# Output of a DFT surrogate for materials that may not exist (not calculations)

| formula | space group | case | theory | result |
|---|---|---|---|---|
| cubic sodium selenoantimonate | I$\bar{4}$3m, no. 217 | (110) face | ML-RPBE | adsorption energy of atomic hydrogen at the GGA-RPBE level 0.63 eV |
| triclinic Ni$_9$Si$_4$B$_2$ | P$\bar{1}$, no. 2 | (1$\bar{2}$1) face | ML-r2SCAN | adsorption energy E$_{ads}$ of H at the r2SCAN level -0.61 eV |
| hexagonal Ni$_6$ZnN | P$\bar{6}$m2, no. 187 | (10$\bar{1}$0) face | ML-r2SCAN | adsorption energy E$_{ads}$ of O at the r2SCAN level -0.02 eV |
| Hf2Mo2N | P4/mmm | (113) surface | ML-RPBE | adsorption energy of atomic hydrogen at the GGA-RPBE level -0.94 eV |
| monoclinic Sc$_{16}$Te$_3$Se$_9$O$_{16}$ | Pm, no. 6 | (10$\bar{1}$) face | ML-RPBE | adsorption energy of atomic hydrogen at the GGA-RPBE level 0.01 eV |
| orthorhombic Fe$_{16}$BeGe$_{15}$ | Amm2, no. 38 | (101) face | ML-RPBE | adsorption energy of atomic chlorine at the GGA-RPBE level -1.14 eV |
| rhombohedral Ni$_8$Cu$_3$Ga$_4$Sn$_2$Ge$_2$ | R$\bar{3}$m, no. 166 | (0001) face | ML-r2SCAN | ΔE$_{ads}$(CH$_3$) at the r²SCAN level 0.83 eV |
| tetragonal NaV$_2$Si$_2$ | P4/mbm, no. 127 | (110) face | ML-RPBE | adsorption energy of atomic carbon at the GGA-RPBE level 1.91 eV |